Note: every value here is a machine-learned estimate of the named method's result; none was calculated or measured. Some random noise has been added.

ML-predicted r2SCAN | a single Ru interstitial at the plane of contact between amorphous Hf0.7Al0.3O1.59N0.18 and SiGe(001) (remark: an idealized interface; a learned potential made the glass) | segregation energy (dopant energy at the best interface site minus that inside the semiconductor) | -0.4 eV
Going by ML-predicted r2SCAN, the interfacial dopant segregation energy for Se occupying one Si site at the interface of Mo3Ga (relaxed from COD 4003990) on Si(110) (remark: an idealized interface) should be about -2.47 eV.
In ML-predicted r2SCAN, the relaxed work of separation associated with the RuAl(110)/Sr-ended SrHfO3(101) (orthorhombic perovskite structure) stack with 1.1e15 Cl atoms per square centimetre between the layers (remark: not checked against measurements) is about 0.58 J/m².
In this work, the neutral-pair binding energy (positive when the pair is more stable than its separate neutral parts) for a pair of adjacent defects in HfZrO4 (Pc) comprising substitutional In on the Zr site and a single Hf vacancy at the ML-predicted HSE06 level is -0.11 eV.
Using ML-predicted HSE06, we find that the incremental binding energy (separate cluster and interstitial minus the combined complex, all neutral) for Ni at an interstitial site bound to a cluster of one Mg substituted next to a vacancy in Ge is about 1.93 eV.
Based on ML-predicted r2SCAN, the solute segregation energy (energy with the dopant at its preferred interface site less that with it in the semiconductor) for a substitutional Te atom at an interface site in the Sc3In/Si(110) stack (remark: an idealized interface) is estimated at about -2.47 eV.
The work of separation (relaxed separated slabs minus the joined interface, per unit area, with the impurity on its preferred side) obtained with ML-predicted r2SCAN+rVV10 for Ni(111) deposited over 11.3 H atoms per square nanometre on ZrN(110) (rock salt structure) (remark: this method has passed no lab check, and failed one on pairs that react) is 2.34 J/m2.
The ML-predicted HSE06 binding energy (drop in energy from two distant neutral defects to one neutral pair) for Cl at an interstitial site and the O_P substitutional defect in adjacent positions in the zinc-blende GaP lattice is 3.2 eV.
As for the complex formed when interstitial Cl joins the Ga4V complex in Si, the interstitial detachment energy (cost of moving the added interstitial far from the cluster, all species neutral) with ML-predicted HSE06 comes out at about 5.3 eV.
